ML-r2SCAN+rVV10 gives triclinic C11H12ClF3N2O2RuTe (space group #2) an effective mass of electrons of 6.7 mₑ.
ML-r2SCAN, quasi-harmonic to first order predicts that cubic Cd6CO8 (space group #225) has an average linear CTE at 300 K (r2SCAN) of 10.8 10⁻⁶/K.
ML-r2SCAN+rVV10 gives SnS monolayer contacted by Cu(100) an unrelaxed interfacial cleavage energy of 1.10 J/m2.
ML-HSE06 hybrid DFT gives Li incorporated on the Ca sublattice in monoclinic Ca2Ge3O8 (space group #12) (remark: further charges may be stable) a (0/−) thermodynamic transition level above the valence band edge of 1.04 eV.